Surrogate-model predictions

## cubic RuTe<sub>2</sub>(111) covered by trigonal CaMg<sub>2</sub>Bi<sub>2</sub>(0001)
estimated r2SCAN+rVV10 results
work of interfacial separation: 1.13 J/m^2

## cubic Au(100) covered by orthorhombic FeAl<sub>6</sub>(001)
estimated r2SCAN+rVV10 results
work of interfacial separation: 3.1 J/m^2

## Pm-3m YMg(110) on Fd-3m HfMo2(111)
estimated r2SCAN+rVV10 results
work of interfacial separation: 3.47 J/m^2

## Cmc21 WP2(010) on P4132 Mo3Al2C(100)
estimated r2SCAN+rVV10 results
work of interfacial separation: 2.72 J/m^2

## hexagonal Os(0001) covered by hexagonal LaGa<sub>2</sub>(0001)
estimated r2SCAN+rVV10 results
work of interfacial separation: 3.7 J/m^2

## cubic Pd<sub>3</sub>Sn(100) covered by tetragonal CoSn<sub>2</sub>(110)
estimated r2SCAN+rVV10 results
work of interfacial separation: 2.98 J/m^2

## La(001) deposited on Ca-ended orthorhombic perovskite-structured CaZrO<sub>3</sub>(010)
estimated r2SCAN+rVV10 results
remark: this method failed a lab check: a work of adhesion's change between two substrates
work of separation (WoS): 1.1 J/m^2

## trigonal Ag<sub>2</sub>BaS<sub>2</sub>(0001) covered by monoclinic PbTi<sub>3</sub>O<sub>7</sub>(001)
estimated r2SCAN+rVV10 results
work of interfacial separation: 0.67 J/m^2